Compound  Method  Remark  Band offset CBM(second layer) − CBM(first layer) [eV]
In0.3125Al0.6875P–In0.25Al0.6875Ga0.0625As0.875P0.125 heterointerface, coherently strained to (110)-oriented Al0.25Ga0.75As  ML-HSE06 with spin–orbit coupling  this method failed a lab check  0.1